Learned estimates of DFT results (not calculations).

Task: estimate the ML-r²SCAN result for scandium borate (ScBO3) [#167].
Answer: hole effective mass 2.23 m_e